Pr₂Zr₁₀Ga₄Ge₇Cl [R3̄m]
functional: ML-DFT (r2SCAN)
ΔHf: -0.91 eV atom⁻¹

junction between AlAs and GaAs₁₋ₓSbₓ (x = 0.6875) on InP(001)
functional: ML-HSE06 + SOC
remark: this method failed a lab check
conduction band offset (GaAs₀.₃₁₂₅Sb₀.₆₈₇₅ relative to AlAs): 0.03 eV

RaRu2O6 [P-31m]
functional: ML-DD-r²SCANH with spin-orbit coupling
estimated electronic band gap: 2.14 eV

fcc Ti, dilute Mn solute
functional: ML-DFT (r2SCAN)
solution enthalpy referenced to the pure solute element: -0.05 eV